Neural-network predictions for real and hypothetical materials:

ML-r²SCAN run on amorphous SiO₂/HfO₂ gate stack with 50% Te–50% V oxide dipole layer (remark: a learned potential made the glass; this method failed a lab check; the HfO2 is largely crystalline) finished: shift in threshold voltage = -0.665 V
ML-r²SCAN run on amorphous SiO2/HfO2 with an oxide layer of Ac (remark: a learned potential made the glass; this method failed a lab check; the HfO2 is largely crystalline) finished: shift in threshold voltage = -0.599 V
ML-r²SCAN run on amorphous SiO₂/HfO₂ gate stack with 75% Ba–25% Pb oxide dipole layer (remark: a learned potential made the glass; this method failed a lab check; the HfO2 is largely crystalline) finished: shift in threshold voltage = -1.317 V
ML-r²SCAN run on a-SiO₂/YO_x/a-HfO₂ (remark: a learned potential made the glass; this method failed a lab check; the HfO2 is largely crystalline) finished: shift in threshold voltage = -0.389 V
ML-r²SCAN run on amorphous SiO₂–HfO₂ dielectric stack whose uranium oxide interlayer contains 10.9×10¹⁴ cations per square centimetre (remark: a learned potential made the glass; this method failed a lab check; the HfO2 is largely crystalline) finished: shift in threshold voltage = -0.257 V
ML-r²SCAN run on amorphous SiO₂/HfO₂ gate stack with 75% Lu–25% Mg oxide dipole layer (remark: a learned potential made the glass; this method failed a lab check; the HfO2 is largely crystalline) finished: shift in threshold voltage = -0.264 V
ML-r²SCAN run on amorphous SiO₂/HfO₂ gate stack with 75% Sn–25% P oxide dipole layer (remark: a learned potential made the glass; this method failed a lab check; the HfO2 is largely crystalline) finished: shift in threshold voltage = -0.159 V
ML-r²SCAN run on amorphous SiO₂/HfO₂ gate stack with 50% Li–50% P oxide dipole layer (remark: a learned potential made the glass; this method failed a lab check; the HfO2 is largely crystalline) finished: shift in threshold voltage = -0.735 V